# A fitted model's guesses for possibly hypothetical materials (not calculations)

* LaP2Rb3S8 in P2_1, no. 4: ML-r²SCAN and r²SCAN+rVV10 electronic dielectric constant 3.94
* Ag2MgSSiTe3 in Cm, no. 8: ML-HSE electronic dielectric constant 6.88
* F4InSeSn in P-3, no. 147: ML-r²SCAN and r²SCAN+rVV10 electronic dielectric constant 4.00
* scheelite LaNbO4: ML-r²SCAN electronic part of the relative permittivity at the r²SCAN level 4.25
* BeGa3Sb3Te in Pmn21: ML-HSEsol electronic dielectric constant 11.6
* cesium copper tantalum selenide (CsCu2TaSe4) in Ama2, no. 40: ML-HSE electronic dielectric constant 4.96
* SSeW in P-6m2, no. 187: ML-HSE electronic dielectric constant 11.0
* bismuth gallium oxide (Bi3Ga5O12) in Ia-3d, no. 230: ML-r²SCAN electronic dielectric constant 5.11
* Bi2Hf3InP3Se18 in P1, no. 1: ML-r²SCAN and r²SCAN+rVV10 electronic dielectric constant 8.1
* BaSr2Sc4Co2Sb2As4 in P-1: ML-r²SCAN electronic part of the relative permittivity at the r²SCAN level 14.0
* Ta7SbO20 in P4/n: ML-r²SCAN electronic dielectric constant 4.81
* AsO5P in P4_12_12, no. 92: ML-r²SCAN electronic dielectric constant 3.14
* O4SnTe in Pnna, no. 52: ML-HSE06, on the structure from r²SCANh HSE06 electronic dielectric constant 4.27
* In4Mg2O16Sr3Ta2 in Imma, no. 74: ML-HSE06, on the structure from r²SCAN+U electronic dielectric constant 3.74
* strontium cadmium sulfide (Sr2CdS3) in Pnma, no. 62: ML-r²SCAN electronic dielectric constant 4.96
* K3As in P63/mmc: ML-r²SCAN electronic part of the relative permittivity at the r²SCAN level 6.33